According to ML-HSE, monoclinic scandium thallium cobalt oxide ScTlCo2O6 (space group C2/c, no. 15) has an ε_∞ of 5.15.

At the ML-HSE level, Sr3NbTeS3 (space group I212121) shows an ε_∞ of 6.23.

According to ML-HSE06, on the structure from r²SCAN+U, orthorhombic copper calcium titanium oxide CuCaTiO4 (space group Imma, no. 74) has an ε_∞ of 4.43.

According to ML-r²SCAN0, brüggenite (Ca(IO3)2·H2O) has an ε_∞ of 2.97.

At the ML-HSEsol level, Al4SnO4 (space group Pa-3) shows an ε_∞ of 4.33.

According to ML-r²SCAN+U, CaNb2O6 (space group P-3m1) has an ε_∞ of 4.31.

According to ML-r²SCAN, tetragonal Ca2LaGa4BiW2O17 (space group P4_2nm, no. 102) has an ε_∞ of 5.01.

At the ML-r²SCAN and HSE06 level, rhombohedral lithium strontium niobium oxide LiSr3NbO6 (space group R-3c, no. 167) shows an ε_∞ of 3.64.

According to ML-HSE, orthorhombic rubidium magnesium scandium sulfide RbMgScS3 (space group Cmcm, no. 63) has an ε_∞ of 4.33.

At the ML-HSEsol level, Lu2TeF2 (space group C2/m) shows an ε_∞ of 7.22.

According to ML-r²SCAN, monoclinic lanthanum gallium tin sulfide LaGa3SnS7 (space group P2_1/c, no. 14) has an ε_∞ of 6.16.

At the ML-HSE level, orthorhombic SbO2F (space group P2_12_12_1, no. 19) shows an ε_∞ of 3.26.

At the ML-r²SCANh level, hexagonal terbium zinc oxide Tb2ZnO4 (space group P6_3mc, no. 186) shows an ε_∞ of 3.69.

According to ML-r²SCAN and r²SCAN+rVV10, monoclinic barium yttrium aluminum sulfide BaYAlS4 (space group Pc, no. 7) has an ε_∞ of 4.94.

According to ML-HSE, cubic silver tantalum telluride Ag3TaTe4 (space group P-43m, no. 215) has an ε_∞ of 6.32.

At the ML-HSE level, rhombohedral Sr2ScCdFeO6 (space group R-3c, no. 167) shows an ε_∞ of 4.18.